compound  space group  theory  cohesive energy per atom [eV/atom]
Ca4CdSnTePbSe6  R3m  ML-r2SCAN+rVV10  4.08
La2Ir4ZnGe3  P-4m2  ML-DFT-r2SCAN  5.77
K4AgPu3O12  Im-3m  ML-DFT-r2SCAN  4.85
CdAs2F12  P-1  ML-r2SCAN+rVV10  3.57